compound; symmetry; functional; estimated electronic band gap E_g with SOC included [eV]
Bi3Te3IrS5; Cm, #8; ML-r²SCAN+rVV10; 0.27